Estimated by a model fitted to DFT

| Crystal | Functional | Remark | Ideal work of separation [J m-2] |
|---|---|---|---|
| cubic YPt$_{3}$ (100)/hexagonal SrP (10-10) interface | ML-estimated r2SCAN+rVV10 | this method failed a lab check: work of separation | 2.8 |
| trigonal La$_{2}$O$_{3}$ (0001)/monoclinic Te$_{2}$O$_{5}$ (100) interface | ML-estimated r2SCAN+rVV10 | - | 1.2 |
| tetragonal MoSi$_{2}$ (101)/monoclinic CuAl (10-1) interface | ML-estimated r2SCAN+rVV10 | - | 3 |
| Heusler Co$_{2}$MnGe (100)/cubic ZrIr$_{3}$ (111) interface | ML-estimated r2SCAN+rVV10 | - | 4.9 |
| cubic BeSe (110)/cubic ScNiBi (110) interface | ML-estimated r2SCAN+rVV10 | - | 0.7 |
| trigonal Ta$_{2}$C (01-11)/bcc W (110) interface | ML-estimated r2SCAN+rVV10 | - | 4.8 |
| hexagonal ZnS (0001)A [4H polytype]/rhombohedral NaErS$_{2}$ (0001) interface | ML-estimated r2SCAN+rVV10 | - | 0.4 |
| Fd-3m SrPd2(110) on P-43m Cu3TaSe4(110) | ML-estimated r2SCAN+rVV10 | this method failed a lab check: work of separation | 1.8 |